# Predictions of a model fitted to DFT for known or invented materials (not first-principles results)

When the (110) facet of PtLa₄Si₅O₁₈ (P1) is calculated with ML-r2SCAN+rVV10, the ionization energy is 5.79 eV.
When the (110) facet of chalcopyrite lithium aluminum ditelluride is calculated with ML-r2SCAN+rVV10, the ionization energy is 5.90 eV.
We ran ML-r2SCAN+U+rVV10 on the (103) facet of SrRb₂F₄ (I4/mmm) and found that its ionization energy is 6.49 eV.
We ran ML-r2SCAN+rVV10 on the (0001) surface of CaSnWO6 (P312) and found that its ionization energy is 5.91 eV.
We ran ML-r2SCAN meta-GGA on the (111) facet of CaCsAs (F4̄3m) and found that its ionization energy is 2.14 eV.
We ran ML-r2SCAN meta-GGA on the (010) surface of Cd2InSbS2 (Imm2) and found that its ionization energy is 5.09 eV.
We ran ML-r2SCAN+rVV10 on the (001) surface of SiRuP8F24 (Amm2) and found that its ionization energy is 5.72 eV.
We ran ML-r2SCAN+rVV10 on the (0001) facet of Al₂Mg₂Te₄S (P3̄m1) and found that its ionization energy is 4.79 eV.
We ran ML-r2SCAN+rVV10 on the (011̄) facet of Hg₂CdK₈I₁₃Br (P1̄) and found that its ionization energy is 5.89 eV.
We ran ML-r2SCAN meta-GGA on the (101) surface of KLiO (I4/mmm) and found that its ionization energy is 2.40 eV.
We ran ML-r2SCAN+rVV10 on the (121) surface of RaZrO3 (Pnma) and found that its ionization energy is 5.58 eV.
When the (111) facet of lithium tellurate (Fddd) is calculated with ML-r2SCAN meta-GGA, the ionization energy is 6.81 eV.
We ran ML-r2SCAN+rVV10 on the (111) facet of Al₂Cu₂Te₃Se (Fmm2) and found that its ionization energy is 5.15 eV.
When the (10-10) surface of LaYTeO6 (P-31c) is calculated with ML-r2SCAN meta-GGA, the ionization energy is 5.84 eV.
We ran ML-r2SCAN meta-GGA on the (301) surface of Sr2SnO4 (Pnma) and found that its ionization energy is 4.83 eV.
We ran ML-r2SCAN meta-GGA on the (100) facet of LaNaBr₄ (P2/c) and found that its ionization energy is 7.59 eV.
We ran ML-r2SCAN+rVV10 on the (10-14) surface of KZn4As3 (R-3m) and found that its ionization energy is 3.70 eV.
We ran ML-r2SCAN+rVV10 on the (0001) facet of BiSb₃Te₆ (R3̄m) and found that its ionization energy is 5.16 eV.
When the (102) facet of Zn₃MgTe₄ (I4̄2m) is calculated with ML-r2SCAN+rVV10, the ionization energy is 5.60 eV.
When the (001) facet of Bi₃TlO₄Cl₂ (Amm2) is calculated with ML-r2SCAN+rVV10, the ionization energy is 6.19 eV.
We ran ML-r2SCAN+rVV10 on the (101̄3) facet of AlGa₃₅N₃₆ (P3m1) and found that its ionization energy is 5.87 eV.
We ran ML-r2SCAN meta-GGA on the (112̄0) facet of lutetium orthoaluminate (P6₃cm) and found that its ionization energy is 6.01 eV.
We ran ML-r2SCAN+rVV10 on the (011̄) facet of In₂FeTeSe₃ (P1) and found that its ionization energy is 5.20 eV.
We ran ML-r2SCAN meta-GGA on the (010) surface of MnMoS3 (Pca21) and found that its ionization energy is 5.27 eV.
We ran ML-r2SCAN+rVV10 on the (112) facet of BaCsSb (P4/nmm) and found that its ionization energy is 2.59 eV.
We ran ML-r2SCAN+U+rVV10 on the (100) surface of RbWTcO7 (Pma2) and found that its ionization energy is 7.26 eV.
We ran ML-r2SCAN meta-GGA on the (101̄) facet of TiHf₂₉O₃₂N₁₈ (Cm) and found that its ionization energy is 3.15 eV.
We ran ML-r2SCAN+U on the (101̄4) facet of CeNiB₂Se₆ (R3̄) and found that its ionization energy is 5.80 eV.
When the (100) facet of dirubidium carbonate (P2₁/m) is calculated with ML-r2SCAN+rVV10, the ionization energy is 3.93 eV.
When the (111̄) facet of AlNdHgGeO₆ (P2₁/m) is calculated with ML-r2SCAN meta-GGA (remark: 4f levels left out), the ionization energy is 6.51 eV.
When the (100) facet of gallium orthoniobate (I4₁md) is calculated with ML-r2SCAN meta-GGA, the ionization energy is 7.89 eV.
When the (001) facet of Ta₆LiCl₁₉ (Pmma) is calculated with ML-r2SCAN+rVV10, the ionization energy is 5.48 eV.